Estimates, from a fitted model

For each compound: ML-estimated fundamental band gap [eV]; ML-estimated average volume per atom [Å³]; ML-estimated characteristic Debye temperature [K]; ML-estimated highest optical phonon frequency [THz]; ML-estimated ΔH_f [eV per atom]
In<sub>2</sub>Se<sub>3</sub>TeZn: 1.72, 28.3, 201, 6.52, -0.65
Ag<sub>2</sub>Bi<sub>7</sub>NaS<sub>12</sub>: 0.95, 24.7, 184, 8.59, -0.38
Br<sub>6</sub>Rb<sub>2</sub>Zr: 3.41, 34.1, 136, 6.94, -1.91
GaAs<sub>0.92</sub>Bi<sub>0.08</sub>: 0.93, 23.3, 318, 8.05, -0.37
BeCd<sub>2</sub>Mn<sub>2</sub>Se<sub>5</sub>: 2.46, 23.9, 208, 13.1, -0.76
GaP<sub>2</sub>Se<sub>6</sub>Tl: 2.13, 26.2, 157, 15.0, -0.38
AsKO<sub>5</sub>Sn: 3.95, 14.90, 381, 28.8, -1.88
CaN<sub>4</sub>Ta<sub>2</sub>: 1.52, 11.69, 494, 24.4, -1.33